Estimated by a model fitted to DFT

cubic LuMg(110) on orthorhombic Y₃Ge₄(001) / surrogate r2SCAN+rVV10 / work of separation: 2.2 J/m²
cubic YbHg(100) on cubic MgTe₂(100) / surrogate r2SCAN+rVV10 (remark: this method failed a lab check: work of separation) / work of separation: 2.7 J/m²
cubic Au(100) on rhombohedral Ba₃Nb₂O₈(0001) / surrogate r2SCAN+rVV10 (remark: this method failed a lab check: work of separation) / work of separation: 0.4 J/m²
P4/nbm BaAl2Te4(100) on I4/mmm Rb2CaH4(001) / surrogate r2SCAN+rVV10 / work of separation: 0.1 J/m²
rhombohedral As(0001) on cubic Li₂O(111) / surrogate r2SCAN+rVV10 (remark: this method failed a lab check: work of separation) / work of separation: 0.3 J/m²
cubic ZrN(100) on rhombohedral NaScO₂(10-14) / surrogate r2SCAN+rVV10 (remark: this method failed a lab check: work of separation) / work of separation: 2.4 J/m²
hexagonal C(0001) on rhombohedral RbLaO₂(0001) / surrogate r2SCAN+rVV10 (remark: this method failed a lab check: work of separation) / work of separation: 0.2 J/m²
tetragonal Zn₃P₂(001) on orthorhombic InGaN₂(100) [wurtzite (11-20)] / surrogate r2SCAN+rVV10 / work of separation: 1.4 J/m²